Within ML-r2SCAN with HSE06 band edges, YNi5/c-BN (001) (remark: this method failed a lab check) is found to have a φ_Bn of 3.70 eV.

Within ML-r2SCAN, the (001) surface of Ca2MgWO6 [I4/m] (from the bulk band edges) is found to have a VBM depth below vacuum of 5.21 eV.